ML-r²SCAN+U gives Fr2TlCoF6 [Immm] a mean electron effective mass of 19.4 m_e. ML-r2SCAN gives BNiGa8 [P4/mmm] a bulk modulus of 84 GPa. an ML model of a dielectric-dependent hybrid with spin–orbit coupling predicts that the β-Ga2O3–β-(InxGa1−x)2O3 (x = 0.25) heterointerface grown on β-Al0.75In0.5Ga0.75O3(001) (remark: this method failed a lab check) has an electron barrier from the first layer into the second of -0.23 eV. ML-r²SCAN+rVV10 gives amorphous C69Si16H15 at 2.265 g/cm³ (remark: a learned potential made the glass) a formation energy of 0.41 eV/atom. ML-r2SCAN predicts that TiC on β-Ga2O3(001) has an interface energy of -1.08 J/m². ML-r²SCAN with HSE06 band edges gives WC/SiGe(001) (remark: this method failed a lab check) an electron barrier of 0.66 eV. ML-DD-RSH-CAM gives N replacing Te in gallium monotelluride [P63/mmc] (remark: further charges may be stable) a transition level above valence band (+1/0) of 0.01 eV. ML-r2SCAN predicts that ZnBeS2(102) surface [I-42d] (from the bulk band edges) has an ionization energy of 6.50 eV. ML-r2SCAN gives VCr2 [I4/mmm] a bulk modulus of 118 GPa. ML-r²SCAN+rVV10 gives AgRhS2 [P3m1] a bulk modulus of 108 GPa. ML-r²SCAN+rVV10 gives cubic TaN(100) on tetragonal GeO2(100) (remark: this method failed a lab check) a work of separation of 2.60 J/m². ML-r²SCAN+U predicts that Mn2Cu3NiSe6O24 [C2/m] (300 K) has an isotopically pure lattice thermal conductivity of 1.61 W/(m K). ML-r2SCAN gives CaPd2P2(10-10) surface [P63/mmc] an adsorption energy of H by r2SCAN of -0.33 eV. ML-r²SCAN+rVV10 predicts that KPt4As2 [P42/mnm] has a shear modulus of 48.2 GPa. ML-r2SCAN gives ScPd/GaN(10-10) an interface energy of -0.55 J/m². ML-r2SCAN gives Zr6Mo5Ir(123) surface [Immm] a surface energy of 2.20 J/m2. ML-r2SCAN gives CePd4P2 [Cmmm] (remark: without LO-TO splitting) a highest zone-center phonon frequency of 359 cm-1. ML-r²SCAN+rVV10 predicts that Cs2NbAtBr5 [Fmm2] has a mean electron effective mass of 1.75 m_e. ML-r2SCAN gives the (11-21) surface of Co2SrBi3 [P6/mmm] a work function of 3.83 eV. ML-r2SCAN predicts that Ag3Ti in contact with amorphous HfO2 (remark: a learned potential made the glass) has a unrelaxed work of separation of 1.75 J/m². ML-r²SCAN+rVV10 predicts that Y2BiTe(011) surface [Pbcm] has a surface energy of 0.91 J/m2. ML-HSE06 predicts that C8H5Mn2NO8(11-1) surface [P-1] (from the bulk band edges) has an ionization energy of 6.02 eV. ML-r2SCAN predicts that a dilute Ge solute in Re [P63/mmc] has a heat of solution from its element of 0.62 eV. an ML model of a dielectric-dependent hybrid with spin–orbit coupling gives the KTaO3–LaAlxLu1−xO3 (x = 0.5) heterointerface grown on Ca0.5Pb0.5HfO3(001) (remark: this method failed a lab check) an electron barrier from the first layer into the second of 2.99 eV. ML-r²SCAN, quasi-harmonic to first order gives Hf14Mg3Ta5Ti3Zn12Ir6 [Pm] a mean linear thermal expansion at 300 K by r2SCAN of 8.4 10⁻⁶/K. ML-r²SCAN+rVV10 gives tetragonal Ir3Si(001) on orthorhombic Bi2MoO6(100) (remark: this method failed a lab check) a work of separation of 1.84 J/m². ML-r²SCAN+rVV10 gives amorphous In0.59Ta0.21Si0.2O1.81 (remark: a learned potential made the glass) a formation energy of -2.36 eV/atom. ML-r²SCAN with HSE06 band edges gives Ti replacing Nb in Sr2LaNbO6 [P21/c] (remark: further charges may be stable) a transition level above valence band (0/-1) of 1.20 eV. an ML model of the study of a defect (r²SCAN, against HSE06's band edges, with one trapped carrier's self-interaction removed) gives Zn replacing Ir in Y3IrO6 [R-3] (remark: further charges may be stable) a defect's formation energy in mid-gap, under the growth that favours it of -1.62 eV. ML-r²SCAN on a learned potential's paths gives N_i diffusion in RbC4N5 [P21/c] (path: the easiest) a migration barrier of 0.59 eV. ML-r2SCAN gives Sr2CaGe2N2 [P21/m] a phonon-limited resistivity at 300 K of 32.9 μΩ cm. ML-HSE06 predicts that Li2BaSiS2Se2 [Fmm2] has a predicted band gap of 3.24 eV.